Approximate values: calculated results with some random noise added.

At the approximate r²SCAN level, the lowest energy found relative to the nearest pair (charge +2, 5.37 Å apart) for a silicon–silicon defect pair (SiAl–SiAl) in rhombohedral perovskite AlLaO3 is -0.07 eV.
Approximate r²SCAN predicts the segregation energy (from the interior of Si) for B in place of Ge or Si at the interface of Ge on Si(110) (0.8×10¹⁴ per cm²) to be about -0.29 eV.
Next is a boron–hydrogen defect pair (B_Mg–H_i) in cubic MgO (#225), where approximate HSE06 puts the binding energy (positive if they attract) (between neutral defects) at about 6.16 eV.
The approximate r²SCAN functional places the migration barrier (within the (1 0 0) plane) for As migration by the interstitial mechanism in ZrO2 (P21/c, monoclinic, charge -1) at 1.48 eV.
Note on a bilayer with CaI2 on top of MoTeSe (remark: this method failed a lab check: barrier for holes): hole barrier from the lower sheet into the upper with approximate r2SCAN+rVV10 with HSE06 band edges is about 1.23 eV.
The approximate r2SCAN+rVV10 prediction for the work of separation of an Al4C3(0001) (R-3m)/GeS(100) (Pnma) stack is 0.70 J/m².
Approximate r2SCAN+rVV10 with HSE06 band edges hole barrier from the lower sheet into the upper for MgPSe3 on GaTe (remark: this method failed a lab check: barrier for holes): 1.29 eV.
The entry for Sb substituting for As at the Al0.5Ga0.5As/GaAs(001) heterointerface (1.56×10¹⁴ per cm²) records the approximate r²SCAN energy relative to the main interface site (in place of As, in the first atomic layer of GaAs) as 0.17 eV.
For the valence offset (film less substrate) of Pnnm InS(010) on I4/mmm Sm2O2Te(101) (remark: 4f levels left out), approximate r2SCAN+rVV10 with HSE06 band edges yields about -2.01 eV.
Going by approximate HSE06, the transition level above valence band (+1/0) for an aluminum–nitrogen defect pair (AlB–NB) in h-BN should be about 1.87 eV.
Here the binding energy (positive if they attract) (Fermi level at mid-gap) for a scandium–yttrium defect pair (ScHf–YHf) in ferroelectric orthorhombic HfO2 is given by approximate HSE06 as -0.08 eV.
Property: migration barrier (along [0 1 0]); system: He_i migration in θ-Al2O3 (#12, q = 0); approximate HSE06 value: about 0.7 eV.
We report the approximate r²SCAN transition level above valence band (0/-1) for a fluorine–vacancy defect pair (FO–VO) in wurtzite BeO as about 6.8 eV.
What does approximate r2SCAN+rVV10 with HSE06 band edges give for the electron barrier from the lower sheet into the upper of a bilayer with MoSe2 on top of HfNCl? about 0.1 eV.
The approximate HSE06 transition level above valence band (0/-2) for a gallium–potassium defect pair (GaSn–KSn) in romarchite (SnO) is about 1.01 eV.
